Learned estimates of DFT results for possibly hypothetical materials.

ML-DFT (r2SCAN) predicts that Cs$_{3}$Y$_{18}$Ta$_{2}$ (P$\bar{6}$, hexagonal) has a plasma frequency of 1.2 eV. an ML model of a learned potential gives (Al$_{2}$O$_{3}$)$_{0.459}$(Sc$_{2}$O$_{3}$)$_{0.376}$(SiO$_{2}$)$_{0.165}$ glass a density of 3.3 g/cm³.